Formula; Symmetry; Case; Method; Remark; Defect formation energy at the valence band maximum (q = -1) [eV]
LiBeAs; P2_1/c; As vacancy, in the growth limit that most favours this defect; ML-r²SCAN with HSE06 band edges; further charges may be stable; 4.22
GeSiSe3; C2/m; N replacing Se, in the growth limit that most favours this defect; ML-r²SCAN+rVV10 with HSE06 band edges; further charges may be stable; 2.64